TiRuCoIn (No. 216) was studied in ML-DFT (r2SCAN), where its C12 equals 124 GPa.

Cr5Te16Pd5 (P4/mmm) was studied in ML-r2SCAN+rVV10, where its C12 equals 43 GPa.

Within ML-r2SCAN+rVV10, In8PdSe7S3 (No. 136) is found to have a C12 of 37 GPa.

Zr2P (I4/mcm) was studied in ML-DFT (r2SCAN), where its C12 equals 88 GPa.

Within ML-r2SCAN+rVV10, C10H16O10Zn (No. 2) is found to have a C12 of 16 GPa.

Within ML-DFT (r2SCAN), Ca3Ga2MoO7 (No. 11) is found to have a C12 of 91 GPa.

Within ML-DFT (r2SCAN), LiMgInF6 (No. 102) is found to have a C12 of 78 GPa.

Within ML-DFT (r2SCAN), La2Ni3Cu (No. 194) is found to have a C12 of 73 GPa.